Estimated by a model fitted to DFT

Compound	Case	Theory	Result
diamond cubic silicon	substitutional O impurity complexed with a substitutional In impurity	ML-HSE06	binding energy of the complex (> 0 is attractive) for (In_Si-O_Si)⁻ formed from In_Si⁻ + O_Si⁰ 1.39 eV
monoclinic hafnium oxide	Na replacing Hf complexed with C replacing O	estimated HSE06	binding energy of the complex (> 0 is attractive) for (C_O-Na_Hf)⁵⁻ formed from C_O²⁻ + Na_Hf³⁻ -2.05 eV